Rough figures, taken from calculations and perturbed at random

{"formula": "alpha-quartz SiO2", "sg": "P3221", "case": "B replacing a Si atom paired with N on the O site", "xc": "approximate HSE06", "0/-1 ionization level above the VBM [eV]": 2.97}
{"formula": "alpha-Al2O3", "case": "C on Al's site next to La on Al's site", "xc": "approximate HSE06", "+1/0 charge-state transition energy above the VBM [eV]": 4.29}
{"formula": "HfO2", "sg": "Pca21", "case": "single La atom replacing Hf next to a single N atom replacing O", "xc": "approximate HSE06", "(0/-2) level measured from the valence band maximum [eV]": 2.68}
{"formula": "wurtzite GaN", "sg": "P63mc", "case": "O at a site normally held by N and substitutional Li on the Ga site side by side", "xc": "approximate HSE06", "ε(+1/0) above the valence band maximum [eV]": 0.51}